Q: What does ML-r²SCAN+rVV10 give for cubic CuI(110)/GaAs(100) (remark: this method failed a lab check)?
A: The work of separation is 0.7 J/m².

Q: What does ML-r²SCAN+rVV10 give for P-6m2 WN(10-10) on I41/amd BaCu2O2(101) (remark: this method failed a lab check)?
A: The work of separation is 0.9 J/m².